# Estimates from a network trained on simulations for known or invented materials (not calculations)

formula; symmetry; method; ρ(300 K) [μΩ cm]
calcium zirconium germanide (Ca2Zr3Ge); R-3m; ML-DFT (r2SCAN); 69
YZr3Si8Rh8C4; Pmm2; ML-DFT (r2SCAN); 58
SrIn; Pm-3m; ML-DFT (r2SCAN); 30.7
Ag-Zr-In compound Ag2ZrIn; Fm-3m; ML-DFT (r2SCAN); 19.6
K-Li compound KLi2; Fd-3m; ML-DFT (r2SCAN); 14.6
Sr3Zn2Ga12Ni6Mo; Pmm2; ML-DFT (r2SCAN); 33.8
Y3Ag4Zn2; Amm2; ML-DFT-PBEsol; 43.2
Y4La3SiSe12; I4/m; ML-DFT-PBEsol; 116
Y9Zr14N8O12; Pm; ML-DFT (r2SCAN); 67
SrGa5; P6/mmm; ML-DFT (r2SCAN); 28.4
scandium indium selenide (Sc3InSe4); Pm; ML-DFT-PBEsol; 80
Mn-In-Al compound MnInAl2; Cmcm; ML-DFT (r2SCAN); 36.9
Hf21Ta5Ga10Ni; P4mm; ML-DFT-PBEsol; 83
Al-Ir compound AlIr5; Cmmm; ML-DFT (r2SCAN); 27.4
Zr-Ti-Ru-Pt compound ZrTiRu5Pt5; Pm; ML-DFT (r2SCAN); 34.7
TmLuCo12Ge12; P6/mmm; ML-DFT (r2SCAN); 28.6
In5HfN4; Pmmm; ML-DFT (r2SCAN); 31.4
La-Pt-Ga compound La3Pt8Ga; R3m; ML-DFT (r2SCAN); 71
Na-Pt-Ga compound NaPtGa2; P-3m1; ML-DFT (r2SCAN); 14.3
Y6CuNi2; Immm; ML-DFT (r2SCAN); 208
Li2Al6Co5Pt6; Imm2; ML-DFT (r2SCAN); 15.1
K6Na9Zr8B9C7; P-3m1; ML-DFT (r2SCAN); 16.1
Ca-Ni-Cu compound Ca3Ni4Cu2; C2/m; ML-DFT (r2SCAN); 13.8
cesium zirconium cobalt antimonide (Cs3Zr2CoSb6); P-4m2; ML-DFT (r2SCAN); 69
SmCuAg2; I4/mmm; ML-DFT (r2SCAN); 21.3
Ba-Y-Pt-Au compound BaY4PtAu9; I4mm; ML-DFT (r2SCAN); 21.0
PtPd6CaSr2B2; R-3m; ML-DFT (r2SCAN); 21.5
Ca2Y7GaSi17Ni11; Pnma; ML-DFT (r2SCAN); 34.2
Al-Co compound Al3Co; Fm-3m; ML-PBEsol + SOC; 31.1
Cr-Ir-Pt compound CrIrPt2; P-3; ML-DFT (r2SCAN); 26.9
lanthanum palladium germanide (La6Pd13Ge4); Im-3m; ML-DFT (r2SCAN); 78
Cu5SiPd3Au3; R3m; ML-PBEsol + SOC; 9.0